P63/mmc MgMoN2(10-12) on R-3m RbErO2(10-14)
functional: ML-r²SCAN+rVV10 with HSE06 band edges
remark: 4f levels left out
hole barrier from MgMoN2 into RbErO2: 3.06 eV

WZnO3F2 (Cmcm), hydrogen in an interstitial position
functional: ML-r²SCAN with HSE06 band edges
remark: further charges may be stable
acceptor ionization energy (0/-1): 4.86 eV

YNi2Au3 (Pca21), (110) surface
functional: ML-DFT-r2SCAN
work function: 4.36 eV

amorphous (HfO2)0.67(ZrO2)0.27(PbO)0.06
functional: ML-DFT-r2SCAN
remark: a learned potential made the glass
static dielectric constant ε0: 20.9

V3As2 (P4/m), (120) surface
functional: ML-DFT-r2SCAN
specific surface energy: 1.37 J/m^2

NaI (Pnma), interstitial H
functional: an ML model of the study of a defect (r²SCAN, against HSE06's band edges)
remark: further charges may be stable
E_form (mid-gap Fermi level, growth conditions favoring the defect): 2.55 eV

LaRh3/BP(110) Schottky junction
functional: ML-r²SCAN with HSE06 band edges
remark: this method failed a lab check
Schottky barrier height for electrons: 1.39 eV

RhNi14V11La4 (Immm), (010)-oriented surface
functional: ML-DFT-r2SCAN
H adsorption energy (r2SCAN): -0.97 eV

La6IrSc (I4/mmm)
functional: ML-DFT-r2SCAN
elastic shear modulus: 17.6 GPa

MnCsRb3Cl6 (R-3c)
functional: ML-r²SCAN+U+rVV10
K0: 20.6 GPa

amorphous Co78Ni3B19
functional: ML-DFT-r2SCAN
remark: a learned potential made the glass
mass density (ρ): 8.43 g/cm³

bilayer HgSc2S4
functional: ML-r²SCAN+rVV10
remark: this method failed a lab check
ideal work of separation: 0.381 J/m^2

PaMgY3Sb2O12 (P-31c)
functional: ML-r²SCANh
εs: 21.4

GaAlSb2 (I-42d), Sb on Ga's site
functional: ML-DFT-HSE06
remark: further charges may be stable
donor level (+1/0) above Ev: 0.82 eV

Pt (Fm-3m), dilute Ba solute
functional: ML-DFT-r2SCAN
dissolution energy from the elemental solute: 1.43 eV

Sc12Cu5SiPt10 (P3m1)
functional: ML-DFT-r2SCAN
plasma energy ħω_p: 2.55 eV

monolayer ZrNCl on W(110)
functional: ML-r²SCAN+rVV10 with HSE06 band edges
remark: this method failed a lab check
Schottky barrier height for electrons: 0.08 eV

BaSr2Cd6S3O6 (P-1)
functional: ML-r²SCAN and r²SCAN+rVV10
high-frequency dielectric constant: 4.81

Ge/Si0.71875Ge0.28125 heterojunction grown on In0.25Ga0.75As(001)
functional: ML-HSE06 + spin-orbit coupling
remark: this method failed a lab check
hole barrier from Ge into Si0.71875Ge0.28125: 0.38 eV

BaSrAuN (Cmcm)
functional: ML-r²SCAN+rVV10
formation energy: -0.75 eV per atom

Ti (P63/mmc), dilute Fe solute
functional: ML-DFT-r2SCAN
dissolution energy from the elemental solute: 0.63 eV

KAg2SbTe4 (P3221)
functional: ML-r²SCAN+rVV10
formation energy: -0.30 eV per atom

zinc molybdate (P2/c)
functional: ML-DFT-HSE06
high-frequency dielectric constant: 4.94

Lu/ZnO(000-1) Schottky junction
functional: ML-DFT-r2SCAN
interface energy: -7.10 J/m^2